Estimated by a model fitted to DFT

ML-predicted r2SCAN+rVV10 run on F-43m ErNiSb(110) on Fd-3m Si(110) finished: work of separation W_sep = 2.27 J/m²